ML-r2SCAN with HSE06's shift predicts that Al₃₆.₆Ta₅.₂B₁.₇O₂₈.₂N₂₈.₂ glass (remark: a learned potential made the glass; this method failed a lab check) has a predicted Eg (Tauc) of 3.94 eV.

ML-r2SCAN with HSE06's shift gives Se-S-As glass (21 at.% S and 8 at.% As, balance Se) (remark: a learned potential made the glass; this method failed a lab check) a predicted Eg (Tauc) of 1.60 eV.

ML-r2SCAN with HSE06's shift predicts that amorphous Nb31Co31La25Bi13 oxide (remark: a learned potential made the glass; this method failed a lab check) has a predicted Eg (Tauc) of 3.99 eV.

ML-r2SCAN with HSE06's shift gives indium(III) oxide glass (remark: a learned potential made the glass; this method failed a lab check) a predicted Eg (Tauc) of 1.88 eV.